Approximate values from a learned model for real and hypothetical materials (not calculations)

- Be₃Al₄In₂O₁₁ (#119): ML-HSE06 electronic dielectric constant 3.60
- film of hexagonal BN(0001) on cubic Pd₁₃Te₃(111): ML-r2SCAN+rVV10 (remark: this method failed a lab check) interfacial work of separation 0.55 J m-2